Properties predicted by machine learning for real and hypothetical materials (not first-principles results):

an ML model of a dielectric-dependent hybrid + SOC predicts that β-In0.25Ga1.75O3/β-Al0.75Ga1.25O3 on β-Al0.5In0.25Ga1.25O3(001) (remark: this method failed a lab check) has a valence band lineup (β-In₀.₂₅Ga₁.₇₅O₃ measured from β-Al₀.₇₅Ga₁.₂₅O₃) of 0.02 eV. ML-r²SCAN gives TaAg₁₄Al (space group Cmmm) a formation energy per atom of 0.09 eV/atom.